{"formula": "cubic Co2Sc6O", "sg": "No. 225", "xc": "ML-r²SCAN", "interband imaginary permittivity ε″ at 5 eV": 6.14}